Estimated by a model fitted to DFT

According to surrogate r²SCAN+rVV10, F-43m GaAs(111)A on C2/c LaNbO4(22-1) has a work of separation W_sep of 0.81 J m-2.
At the surrogate r²SCAN+rVV10 level, the face-centered cubic Pd(111)/inverse perovskite Ti₃AlN(111) interface shows a work of separation W_sep of 5.28 J m-2.
According to surrogate r²SCAN+rVV10, I4/mmm WSi2(001) on Fm-3m Al(110) has a work of separation W_sep of 2.58 J m-2.
At the surrogate r²SCAN+rVV10 level, the tetragonal FeNi(001)/tetragonal Nb₅Si₃(100) interface shows a work of separation W_sep of 4.3 J m-2.
At the surrogate r²SCAN+rVV10 level, the orthorhombic Pd₃Te₂(110)/hexagonal Hf₅Al₃N(0001) interface shows a work of separation W_sep of 3.57 J m-2.
According to surrogate r²SCAN+rVV10, Im-3m W(110) on P-3m1 Pd3P2S8(0001) (remark: this method failed a lab check: work of separation) has a work of separation W_sep of 1.49 J m-2.
According to surrogate r²SCAN+rVV10, Pnma PtGe(011) on Fm-3m Rb2Te(111) (remark: this method failed a lab check: work of separation) has a work of separation W_sep of 0.47 J m-2.
At the surrogate r²SCAN+rVV10 level, the orthorhombic Ca₃GeO(011)/trigonal SnSe₂(0001) interface shows a work of separation W_sep of 1.67 J m-2.
At the surrogate r²SCAN+rVV10 level, Co(0001) deposited on Ta-terminated TaN(101̄2) (tungsten carbide structure) (remark: this method has passed no lab check, and failed one on pairs that react) shows a work of separation W_sep of 4.28 J m-2.
At the surrogate r²SCAN+rVV10 level, Co(0001) deposited on N-terminated Ta₂N(0001) (ε-Fe2N structure) (remark: this method has passed no lab check, and failed one on pairs that react) shows a work of separation W_sep of 2.94 J m-2.
According to surrogate r²SCAN+rVV10, the monoclinic Ni₃Sn₄(001)/cubic LaMg(100) interface has a work of separation W_sep of 2.29 J m-2.
At the surrogate r²SCAN+rVV10 level, the tetragonal V₈N(100)/cubic BaF₂(110) interface (remark: this method failed a lab check: work of separation) shows a work of separation W_sep of 1.15 J m-2.
At the surrogate r²SCAN+rVV10 level, the orthorhombic MgB₄(100)/hexagonal MgTe(101̄0) interface shows a work of separation W_sep of 0.75 J m-2.
According to surrogate r²SCAN+rVV10, the cubic FeRh(100)/tetragonal Cu₂WS₄(001) interface (remark: this method failed a lab check: work of separation) has a work of separation W_sep of 1.74 J m-2.
According to surrogate r²SCAN+rVV10, the fcc Cu(111)/rhombohedral Pt₂Te₃(0001) interface has a work of separation W_sep of 1.39 J m-2.
According to surrogate r²SCAN+rVV10, the cubic ScSb(100)/orthorhombic AlGaN₂(100) [wurtzite (11-20)] interface (remark: this method failed a lab check: work of separation) has a work of separation W_sep of 0.92 J m-2.
According to surrogate r²SCAN+rVV10, the W5Si3-type V₅Si₃(101)/tetragonal MoSi₂(101) interface has a work of separation W_sep of 3.99 J m-2.
At the surrogate r²SCAN+rVV10 level, the orthorhombic Na₃AgO₂(110)/orthorhombic Sr₂In₂O₅(100) interface shows a work of separation W_sep of 1.98 J m-2.
At the surrogate r²SCAN+rVV10 level, the hexagonal Re(0001)/hexagonal Pd₂Ge(112̄1) interface shows a work of separation W_sep of 3.93 J m-2.
At the surrogate r²SCAN+rVV10 level, the cubic CrN(100)/tetragonal AgAlS₂(101) interface shows a work of separation W_sep of 1.36 J m-2.
At the surrogate r²SCAN+rVV10 level, the orthorhombic VB(010)/cubic HfW₂(110) interface shows a work of separation W_sep of 5.54 J m-2.
According to surrogate r²SCAN+rVV10, the monoclinic Ni₃Sn₄(001)/rhombohedral TlBiS₂(0001) interface (remark: this method failed a lab check: work of separation) has a work of separation W_sep of 0.54 J m-2.
According to surrogate r²SCAN+rVV10, the ε-Cu₁₅Si₄(110)/hexagonal Ru(101̄1) interface has a work of separation W_sep of 4.62 J m-2.
According to surrogate r²SCAN+rVV10, the rhombohedral RbSmO₂(101̄4)/monoclinic YNbO₄(010) interface has a work of separation W_sep of 0.95 J m-2.